Estimates from a network trained on simulations for real and hypothetical materials.

With ML-r2SCAN meta-GGA, we obtain for Zr3Ti on amorphous HfO2 (remark: a learned potential made the glass; this method failed a lab check) an EWF of 3.54 eV.
With ML-r2SCAN meta-GGA, we obtain for a crystalline ZrC gate electrode on amorphous HfSiO<sub>4</sub>, with 2 interfacial O atoms per nm² (remark: a learned potential made the glass) an unrelaxed W<sub>sep</sub> of 2.41 J m-2.